Estimated by a model fitted to DFT

{"compound": "Pt(111)/CaAg(001) interface", "method": "ML-r2SCAN+rVV10", "work of separation per unit area [J/m^2]": 3.3}
{"compound": "Pmn21 WTe2(001) on Fddd Sc2S3(001)", "method": "ML-r2SCAN+rVV10", "remark": "this method failed a lab check: work of separation", "work of separation per unit area [J/m^2]": 0.4}
{"compound": "MnIr(110)/tetragonal YSi2(001) interface", "method": "ML-r2SCAN+rVV10", "work of separation per unit area [J/m^2]": 3.9}
{"compound": "Zr3Al3C5(0001)/LaNi2(111) interface", "method": "ML-r2SCAN+rVV10", "work of separation per unit area [J/m^2]": 2.3}
{"compound": "La(001)–TaSi2(10−11) (C40 type) interface", "method": "ML-r2SCAN+rVV10", "remark": "this method has passed no lab check, and failed one on pairs that react", "interface separation energy [J/m^2]": 2.7}
{"compound": "Gd3NbO7(100)/HfSe3(001) interface", "method": "ML-r2SCAN+rVV10", "work of separation per unit area [J/m^2]": 0.8}
{"compound": "Ir(111)/ZrB12(100) interface", "method": "ML-r2SCAN+rVV10", "work of separation per unit area [J/m^2]": 4.9}
{"compound": "TaN(10-10) (P-62m)/YCu5(10-10) interface", "method": "ML-r2SCAN+rVV10", "work of separation per unit area [J/m^2]": 4.1}
{"compound": "SrRuO3(010)/orthorhombic CaSnO3(010) interface", "method": "ML-r2SCAN+rVV10", "remark": "this method failed a lab check: work of separation", "work of separation per unit area [J/m^2]": 3}
{"compound": "Li3N(10-10)/Ba3TiS5(001) interface", "method": "ML-r2SCAN+rVV10", "work of separation per unit area [J/m^2]": 0.6}
{"compound": "P6322 BaAl2O4(0001) on R-3 MgTiO3(0001)", "method": "ML-r2SCAN+rVV10", "work of separation per unit area [J/m^2]": 3.2}
{"compound": "NbIr(101)/Pd(111) interface", "method": "ML-r2SCAN+rVV10", "work of separation per unit area [J/m^2]": 5}
{"compound": "Bi2Te3(0001)/TlErS2(0001) interface", "method": "ML-r2SCAN+rVV10", "work of separation per unit area [J/m^2]": 0.2}
{"compound": "Fm-3m Co2MnSn(100) on Pm-3m LaB6(111)", "method": "ML-r2SCAN+rVV10", "work of separation per unit area [J/m^2]": 3.1}
{"compound": "Ta3Al2C(110)/BaMoO3(110) interface", "method": "ML-r2SCAN+rVV10", "work of separation per unit area [J/m^2]": 2.6}
{"compound": "YRh2(111)/LaCd(111) interface", "method": "ML-r2SCAN+rVV10", "work of separation per unit area [J/m^2]": 3.9}
{"compound": "Nb3Sn(110)/TlF(100) interface", "method": "ML-r2SCAN+rVV10", "remark": "this method failed a lab check: work of separation", "work of separation per unit area [J/m^2]": 1.4}
{"compound": "monoclinic MoO2(100)/SnS2(0001) interface", "method": "ML-r2SCAN+rVV10", "remark": "this method failed a lab check: work of separation", "work of separation per unit area [J/m^2]": 0.5}
{"compound": "Na(110)–IrO2(101) (rutile type) interface", "method": "ML-r2SCAN+rVV10", "remark": "this method has passed no lab check, and failed one on pairs that react", "interface separation energy [J/m^2]": 2.2}
{"compound": "P63/mmc AuSn(0001) on P63/mcm Nb5N6(0001)", "method": "ML-r2SCAN+rVV10", "work of separation per unit area [J/m^2]": 2}
{"compound": "Ti2AlN(0001)/Sr3As4(010) interface", "method": "ML-r2SCAN+rVV10", "remark": "this method failed a lab check: work of separation", "work of separation per unit area [J/m^2]": 2.9}
{"compound": "P-421c Pd4S(110) on P21/c MoO2(100)", "method": "ML-r2SCAN+rVV10", "work of separation per unit area [J/m^2]": 1.7}
{"compound": "Pm-3n V3Sb(100) on Pnma NdBO3(101)", "method": "ML-r2SCAN+rVV10", "remark": "this method failed a lab check: work of separation", "work of separation per unit area [J/m^2]": 1.6}
{"compound": "PrPt2(100)/Pt(100) interface", "method": "ML-r2SCAN+rVV10", "work of separation per unit area [J/m^2]": 4.3}
{"compound": "P-3m1 TiSe2(0001) on Pm-3m Ti3AlC(111)", "method": "ML-r2SCAN+rVV10", "work of separation per unit area [J/m^2]": 2.2}
{"compound": "Ag2BaSnS4(010)/MgTi2O5(001) interface", "method": "ML-r2SCAN+rVV10", "work of separation per unit area [J/m^2]": 0.4}
{"compound": "FeRh(111)/Ba2PbO4(110) interface", "method": "ML-r2SCAN+rVV10", "remark": "this method failed a lab check: work of separation", "work of separation per unit area [J/m^2]": 3.2}
{"compound": "MgB2(10-10)/YVO4(100) interface", "method": "ML-r2SCAN+rVV10", "remark": "this method failed a lab check: work of separation", "work of separation per unit area [J/m^2]": 1.7}
{"compound": "R3m NiS(11-20) on Im-3m V(100)", "method": "ML-r2SCAN+rVV10", "work of separation per unit area [J/m^2]": 4.7}
{"compound": "WSe2(0001)/GaS(0001) interface", "method": "ML-r2SCAN+rVV10", "work of separation per unit area [J/m^2]": 0.3}
{"compound": "TaON(100)/CaZn2P2(0001) interface", "method": "ML-r2SCAN+rVV10", "work of separation per unit area [J/m^2]": 0.6}
{"compound": "RuAl(110)/cubic CuI(110) interface", "method": "ML-r2SCAN+rVV10", "remark": "this method failed a lab check: work of separation", "work of separation per unit area [J/m^2]": 1.4}